# Surrogate-model predictions for possibly hypothetical materials

When Al31NbO48 [R3, rhombohedral] is calculated with ML-r²SCAN shifted to the HSE06 gap, the α at 589 nm (direct transitions only) is 0.1 per μm.
When K2LiPaS4 [P2/m, monoclinic] is calculated with ML-r²SCAN shifted to the HSE06 gap + spin-orbit coupling, the α at 589 nm (direct transitions only) is 0.0 per μm.
We ran ML-r²SCAN shifted to the HSE06 gap on Cs7RbBe4Cl16 [Pnma, orthorhombic] and found that its α at 589 nm (direct transitions only) is 0.0 per μm.
We ran ML-r²SCAN shifted to the HSE06 gap on RbBF4 (rubidium tetrafluoroborate) [Pnma, orthorhombic] and found that its α at 589 nm (direct transitions only) is 0.0 per μm.
We ran ML-r²SCAN shifted to the HSE06 gap on LuYO3 [P6_3cm, hexagonal] and found that its α at 589 nm (direct transitions only) is 0.0 per μm.
We ran ML-r²SCAN shifted to the HSE06 gap on BeSbF7 [Fmmm] and found that its α at 589 nm (direct transitions only) is 0.0 per μm.
When Cs3YV2O8 [P-3m1, trigonal] is calculated with ML-r²SCAN shifted to the HSE06 gap, the α at 589 nm (direct transitions only) is 0.0 per μm.
When Zn2TeSe2S [Cmc2_1, orthorhombic] is calculated with ML-r²SCAN+rVV10 shifted to the HSE06 gap, the α at 589 nm (direct transitions only) is 3.9 per μm.